ML estimates for possibly hypothetical materials (not calculations)

Compound; Space group; Functional; Intrinsic resistivity at 300 K [μΩ-cm]
Ca6Mg3Mn2Fe4; P-1; ML-PBEsol+SOC; 82
Ce3Mn4Si4; Immm; ML-DFT (r2SCAN); 146
LaPd; Cmcm; ML-DFT (r2SCAN); 21.7
BaCaZn; Cmcm; ML-DFT (r2SCAN); 48
LiCoAl2; P21/m; ML-DFT (r2SCAN); 23.4
Zr2CoGe; Pmn21; ML-PBEsol+SOC; 125
MnCo2Rh6; Fmm2; ML-DFT-PBEsol; 30.3
Ti7W6O30; P3; ML-DFT (r2SCAN); 81